Predictions of a model fitted to DFT for known or invented materials (not first-principles results).

1. C10H10LiAsO3 (C2): ML-r2SCAN+rVV10 hole effective mass 7.1 m_0
2. Na₂Mg₉Cr₆P₂F₄₈ (P2₁/c, monoclinic): ML-r2SCAN hole effective mass 48 m_0
3. a-Ge₄₄Ga₈S₄₈: ML-r2SCAN+D3 (remark: a learned potential made the glass) ΔE_form -0.22 eV/atom
4. CsNaFe₂Cl₈ (P3̄, trigonal): ML-r2SCAN+U+rVV10 hole effective mass 8.1 m_0
5. Mo₃Ge/F-terminated diamond(001) Schottky junction: ML-r2SCAN with HSE06 band edges (remark: this method failed a lab check) electron barrier height 1.09 eV
6. Mo(100)/PtO₂(100) stack: ML-r2SCAN+rVV10 with HSE06 band edges (remark: this method failed a lab check) electron barrier height 0.97 eV
7. Ti₃Pt/diamond(110) Schottky junction: ML-r2SCAN interfacial energy 2.76 J m⁻²
8. amorphous Sb10Ge10Te75Se5: ML-r2SCAN+rVV10 (remark: a learned potential made the glass) per-atom formation energy 0.06 eV/atom
9. DyPb₃SeF₇ (Pmn2₁, orthorhombic), Zr on the Dy site: ML-HSE06 (remark: further charges may be stable; 4f levels left out) ε(+1/0) − Ev 2.46 eV
10. Sr₃Au₄Ge₄ (Immm, orthorhombic): ML-r2SCAN intraband plasma frequency 3.93 eV
11. Cs₂AuClF₈ (Immm, orthorhombic): ML-r2SCAN hole effective mass 11.4 m_0
12. Ca15Mg6PaIn3Os2 (Pbam): ML-r2SCAN ΔEf -0.15 eV/atom